Estimates, from a fitted model

Table. ML-estimated coefficient of thermal conductivity [W m⁻¹ K⁻¹].
Pb$_{4}$PtS$_{6}$ | 0.85
FeAg$_{2}$AsS$_{4}$ | 0.79
LiBiSeO | 1.07
BaNd2Ti2O8 | 1.54
Na$_{2}$GeSe$_{3}$ | 0.98
KLuS8Mo2 | 1.68
RbCaI$_{3}$ (space group Pm$\bar{3}$m) | 0.68
K$_{5}$Dy$_{4}$Br$_{3}$Cl$_{14}$ | 0.89
K$_{3}$LiWO$_{5}$ | 1.20
ZrAg$_{2}$TeO$_{6}$ | 2.17
Ce$_{2}$EuGe$_{2}$ | 1.54
BaFPbBiS3 (space group P4/nmm) | 0.72
SrAg$_{2}$SiSe$_{4}$ | 0.499
AgSb$_{0.4}$Bi$_{0.6}$Te$_{2}$ | 0.85
Cs$_{3}$Bi$_{2}$F$_{6}$Br$_{3}$ | 0.388
KY(MoO$_{4}$)$_{2}$ | 3.06
Zr$_{0.77}$Ti$_{0.23}$CoSb | 11.6
Bi$_{0.5}$Sb$_{1.5}$Se$_{3}$ | 0.65
Y$_{5}$Ge$_{1.1}$Sb$_{1.9}$ | 1.28
Al$_{2}$GeO$_{5}$ (space group Pnma) | 9.2
RbS$_{3}$ | 1.12
SnAg (space group Fm$\bar{3}$m) | 58
La$_{2}$HgO$_{4}$ | 2.24
SrCa$_{3}$TeF$_{14}$ | 1.05
CaMgPF | 4.04
Nd$_{2}$Hf$_{2}$S$_{7}$ | 1.03
YSbAu | 1.95
SnS$_{0.49}$O$_{0.51}$ | 2.13
Na$_{3}$BiS$_{3}$ | 0.91
DyAg2I5 | 0.351
Ag$_{2}$OsF$_{6}$ | 1.12
KAlW$_{2}$S$_{8}$ | 1.76